Surrogate-model predictions

ML-HSE06 predicts that As on C's site next to interstitial Cu in 3C-SiC (F-43m) has a binding energy (positive if they attract) (Fermi level at the valence band's top) of -0.33 eV.

ML-HSE06 predicts that the nearest-neighbour configuration of Ca occupying one Si site and the Hf_Si substitutional defect in alpha-quartz SiO2 (P3221) has a fixed-charge binding energy (q = +2) of 0.65 eV.

ML-predicted HSE06 gives the In_Zr-N_i complex in HfZrO4 (Pc) (an ordered alloy) a charge-conserving binding energy for In_Zr(-1) + N_i(+3) → In_Zr–N_i(+2) of 1.01 eV.

ML-HSE06 predicts that the In_Si-P_N pair in beta-Si3N4 has a binding energy of the neutral pair of 1.44 eV.

ML-estimated HSE06 gives a nearest-neighbor pair of substitutional Te on the O sublattice and Hf substituting for Ga in beta-Ga2O3 (C2/m) (remark: shallow levels aren't counted) a +3/+1 charge-state transition energy above the VBM of 1.31 eV.

estimated HSE06 predicts that a Hf_Al substitution next to a Ta atom occupying a La site in rhombohedral LaAlO3 has a defect-pair binding energy for Hf_Al(+1) + Ta_La(-1) → Hf_Al–Ta_La(0) of 0.58 eV.

ML-HSE06 gives Ca on Sr's site next to Mo on Sr's site in tetragonal SrTiO3 a complex binding energy, Ca_Sr(0) + Mo_Sr(+2) → Ca_Sr–Mo_Sr(+2) of -0.02 eV.

surrogate HSE06 gives the 1NN complex of the Co interstitial with Mg on the C sublattice in diamond (remark: shallow levels aren't counted) a E(0/-1) − E_VBM of 2.45 eV.

ML-HSE06 predicts that the Y_La-Li_i complex in hexagonal La2O3 has a fixed-charge binding energy (q = +1) of 0.21 eV.

ML-predicted HSE06 predicts that Ga on N's site next to Mg on Al's site in wurtzite AlN has a binding energy for Ga_N(+4) + Mg_Al(-1) → Ga_N–Mg_Al(+3) of 3.03 eV.

estimated HSE06 gives the nearest-neighbour pair of the Cu_i defect and the Te_Si substitutional defect in diamond cubic Si (Fd-3m) a pair binding energy at total charge 0 of 0.61 eV.

ML-estimated HSE06 gives a Li interstitial beside Re on the B site in BN (F-43m) a binding energy associated with Re_B(-1) + Li_i(0) → Re_B–Li_i(-1) of 2.65 eV.

estimated r2SCAN predicts that C_i(0) in monoclinic HfO2 has a migration enthalpy of 2.11 eV.

surrogate HSE06 gives a single Zn atom replacing Ge and S at a site normally held by Ge on neighbouring sites in SiGe, ordered as zinc blende (the real alloy is random) (remark: shallow levels aren't counted) a transition level below conduction band (0/-1) of 0 eV.

ML-estimated HSE06 gives the C_Sb-Mg_Ga pair in zinc-blende GaSb a binding energy (Fermi level at the conduction band's bottom) of 0.21 eV.

ML-predicted HSE06 gives Ga on the In site complexed with the vanadium interstitial in c-In$_{2}$O$_{3}$ a binding energy (E$_{F}$ = E$_{v}$ + E$_{g}$/2, positive means attraction) of 0.55 eV.

surrogate HSE06 predicts that Ga on the Si sublattice adjacent to the O-on-Si substitution in zircon (ZrSiO4) (remark: shallow levels aren't counted) has a (-1/-2) level measured from the valence band maximum of 4.65 eV.

surrogate HSE06 predicts that the Cl_i-Cl_i pair in wurtzite GaN (remark: shallow levels aren't counted) has a location of ε(+1/0) above the valence band edge of 1.93 eV.

estimated HSE06 predicts that a N atom occupying a P lattice site complexed with a vanadium interstitial defect in indium(III) phosphide (remark: shallow levels aren't counted) has an E<sub>c</sub> − ε(3+/2+) of 1.04 eV.

estimated HSE06 gives a Re atom occupying a Mo site next to a Sr_Mo substitution in 2H-MoS2 a complex binding energy for total charge -1 of 0.98 eV.

ML-estimated HSE06 gives a complex of a Li atom at an interstitial site and a Ni interstitial in wurtzite ZnO a binding energy, neutral complex from neutral partners of 0.13 eV.

ML-predicted r2SCAN predicts that Ru(i) carrying total charge +3 in Al2O3 (R-3c) (corundum) has a kinetic barrier to long-range diffusion of 4.21 eV.

ML-HSE06 gives the Ta interstitial with charge +5 in litharge-type SnO an energy barrier for diffusion (excluding formation) of 1.41 eV.

ML-estimated HSE06 predicts that the In_Ge-Zr_Ge complex in rutile GeO2 has a binding energy (positive if they attract) (In_Ge(0) + Zr_Ge(0) → In_Ge–Zr_Ge(0)) of 0.1 eV.